Estimated by a model fitted to DFT

| compound | space group | system | method | remark | result |
|---|---|---|---|---|---|
| β-Si3N4 | - | nearest-neighbor pair of a vacancy on the N site and a Sn atom occupying a Si site | ML-estimated HSE06 | shallow levels aren't counted | +3/+1 level relative to the VBM 0.14 eV |
| wurtzite AlN | - | B on Al's site next to K on Al's site | surrogate HSE06 | shallow levels aren't counted | transition level above valence band (-1/-2) 2.31 eV |
| A-La2O3 | - | I on the O sublattice paired with H at an interstitial site at nearest-neighbour distance | surrogate HSE06 | shallow levels aren't counted | ε(+6/+4) − E_V 0.12 eV |
| HfSiO4 | I41/amd | Cu interstitial with the Sb_Si substitutional defect as its nearest neighbour | ML-predicted HSE06 | shallow levels aren't counted | ε(+3/+2) referenced to the valence band edge 1.65 eV |
| α-Al2O3 | R-3c | nearest-neighbor pair of Cd in place of one Al atom and C replacing an O atom | ML-predicted HSE06 | shallow levels aren't counted | ε(-2/-3) referenced to the valence band edge 5.31 eV |
| m-HfO2 | - | first-neighbour pair formed by a single Li interstitial and Cu at a site normally held by Hf | surrogate HSE06 | shallow levels aren't counted | thermodynamic -1/-2 level above the valence band 2.74 eV |
| 4H-SiC | - | F on Si's site next to Sc on Si's site | ML-predicted HSE06 | shallow levels aren't counted | transition level above valence band (+1/0) 1 eV |